# Values estimated by a neural network for possibly hypothetical materials (not calculations)

[ML-DFT-r2SCAN] Ca7Si2O8(OH)6 in P6_3: estimated lowest direct bandgap = 5.11 eV
[ML-DFT-r2SCAN] Zr10ScZn8Cu9 in C2/m: C12 = 92 GPa
[ML-r2SCAN+U+rVV10] GeCl4 in P2_1/c: density = 2.54 g/cm^3
[ML-r2SCAN shifted to the HSE06 gap] CsRbSnO3 in Cmcm: real part of the refractive index for E ∥ c at 589 nm = 1.82